Estimates, from a fitted model

# ML-estimated formation energy [eV/at.]; ML-estimated Debye temperature θ_D [K]; ML-estimated thermal conductivity [W/(cm K)]; ML-estimated bulk modulus [GPa]
YRhO3 = -2.50 470 0.055 195
CoGa2 = -0.26 410 0.348 128
Rb0.29Cs0.71Cl = -2.29 170 0.0072 17.9
CdH2C = 0.10 230 0.0315 19.0
TeBr3 = -0.41 120 0.0063 10.7
SrNdO3 [Pnma] = -3.26 380 0.0223 108
Y5Co2 [C2/c] = -0.16 230 0.0139 49.7
MgFeSi2O6 = -2.86 630 0.0469 130
FeCo2Sb = -0.08 350 0.284 168
Ba5Zr2N6 = -1.19 260 0.0161 65
RhOF = -1.30 400 0.111 152
VBO4 [I41/amd] = -2.45 640 0.134 108
GaNi2Al = -0.56 390 0.64 161
Ca2V3H7N4 = -0.66 540 0.052 69
GeSeO4 = -1.37 330 0.0416 36.4
Ca3GaSb3 = -0.92 250 0.0148 41.3
Cs4Sr3Y4O11 = -3.03 340 0.0188 82
LiTe = -0.83 190 0.0228 22.7
Na2Hf0.8C0.2O3 = -2.69 420 0.0188 76
SmSCl = -2.50 260 0.0136 60
NdIr3S4 = -0.91 280 0.066 151
Au15Ni = 0.04 170 1.38 173
Dy2Te4SeO14 = -1.84 270 0.0110 53
Cu0.4Ir0.6O2 = -0.77 400 0.113 213
CsAlH4 = -0.31 190 0.0222 9.1
Te0.21Se0.79 = -0.01 160 0.0123 17.3
SbP [R3m] = -0.07 260 0.097 45.4
NaH2ClO = -1.46 330 0.0185 22.6
ZnSiBi2O6 = -1.91 330 0.0174 91
Cu3Bi = 0.06 220 0.396 91
Eu2Si2S7 = -1.47 260 0.0173 43.3
Na2Sn2O3 = -1.59 280 0.0215 30.4